Surrogate-model predictions

{"formula": "hafnon, HfSiO4", "case": "Mg on Hf's site next to a vacancy of O", "xc": "ML-estimated HSE06", "reaction energy gain for Mg_Hf(0) + v_O(+2) → Mg_Hf–v_O(+2) [eV]": 1.11}
{"formula": "4H-SiC", "case": "P on the Si sublattice immediately neighbouring the Y_C substitutional defect", "xc": "surrogate HSE06", "complex binding energy for total charge +2 [eV]": 0.71}
{"formula": "C", "sg": "Fd-3m", "case": "nearest-neighbor pair of a V_C vacancy and substitutional B on the C sublattice", "xc": "ML-predicted HSE06", "binding energy (positive if they attract) (B_C(-1) + v_C(0) → B_C–v_C(-1)) [eV]": 2.33}
{"formula": "rutile TiO2", "sg": "P42/mnm", "case": "Ga on the Ti sublattice next to K on the Ti sublattice", "xc": "estimated HSE06", "binding energy of the complex formed via Ga_Ti(-1) + K_Ti(-3) → Ga_Ti–K_Ti(-4) [eV]": -0.01}
{"formula": "wurtzite GaN", "sg": "P63mc", "case": "nearest-neighbour pair of one Hf atom in place of a host Ga atom and the Ge_Ga substitutional defect", "xc": "estimated HSE06", "binding energy for Ge_Ga(+1) + Hf_Ga(+1) → Ge_Ga–Hf_Ga(+2) [eV]": -0.44}
{"formula": "wurtzite AlN", "case": "Nb on Al's site next to interstitial H", "xc": "surrogate HSE06", "binding energy (attraction positive) for Nb_Al(+2) + H_i(-1) → Nb_Al–H_i(+1) [eV]": 2.27}
{"formula": "monoclinic HfO2", "case": "Li_Hf-V_Hf pair", "xc": "ML-predicted HSE06", "complex binding energy, Li_Hf(-3) + v_Hf(-4) → Li_Hf–v_Hf(-7) [eV]": -1.6}
{"formula": "silicon", "case": "interstitial Co next to interstitial Fe", "xc": "ML-predicted HSE06", "binding energy at E_F = mid-gap [eV]": 0.12}